Surrogate-model predictions

crystal; symmetry; case; functional; migration barrier [eV]
monoclinic ZrO2; P2_1/c, #14; C–vacancy pair moving on the O sublattice, q = +2; estimated r2SCAN; 2.24
HfO2; Pca21; In migration by the interstitial mechanism, polar orthorhombic, charge +1; ML-HSE06; 1.65
bulk 2H-WS2; P6_3/mmc, #194; As_i migration, q = +3; estimated r2SCAN; 1.31
garnet Y3Al5O12; Ia-3d, #230; Cd_i migration, q = 0; estimated r2SCAN; 0.47
diamond-cubic Ge; Fd-3m, #227; Ru–vacancy pair moving on the Ge sublattice, q = -2; ML-predicted r2SCAN; 1.47
GeO2; P3121; C migration by the vacancy mechanism, α-quartz, on O's site, paired with a vacancy of O, charge 0; ML-r2SCAN; 3.02
SiGe; F-43m; S migration by the interstitial mechanism, ordered zinc-blende, charge +2; ML-predicted HSE06; 1.61
fcc Ag; Fm-3m, #225; He_i migration; surrogate r2SCAN; 0.09